However they are worded, all statements below give machine-learned estimates of the named method's results, not calculations or measurements. Some random noise has been added.

The ML-estimated r2SCAN+rVV10 functional places the relaxed work of separation (impurity left on the energetically preferred surface) for a film of In(101) on fluorite-type NiSi2(110) with F impurities at 8.8e14 cm⁻² at the interface (remark: this method has passed no lab check, and failed one on pairs that react) at 0.63 J/m2.
Checked the ML-estimated r2SCAN+rVV10 work of separation for the In(101)/baddeleyite-type ZrO2(111) boundary decorated with 2.7e14 atoms/cm² of F (remark: this method failed a lab check: a work of adhesion's change between two substrates) and got about 1.07 J/m2.
The predicted film-substrate work of separation (including relaxation, with the impurity remaining on the surface where it is more stable) for fluorite-type NiSi2(110) covered first with a sheet density of 2.4e14 Ti atoms per cm² and then with V(110) (remark: not checked against measurements), using ML-estimated r2SCAN, is about 3.39 J/m2.
For the relaxed adhesion energy (work per area to split the interface, minimized over which surface keeps the impurity) of B-ended TiB2(0001) (aluminium diboride structure) covered first with N at 0.92 monolayer coverage and then with Cu(001) (remark: this method has passed no lab check, and failed one on pairs that react), ML-estimated r2SCAN+rVV10 yields 1.5 J/m².
System: Cd(0001) deposited over 0.60 ML of H on HfO2(001) (baddeleyite structure) (remark: not checked against measurements); functional: ML-estimated r2SCAN; relaxed interfacial work of separation: 0.1 J/m2.
